Properties predicted by machine learning for materials that may not exist (not first-principles results):

ML-r2SCAN meta-GGA gives triclinic NbTa9CoCa8Tl3RbSbO39 [P1] a predicted band gap E_g of 1.26 eV.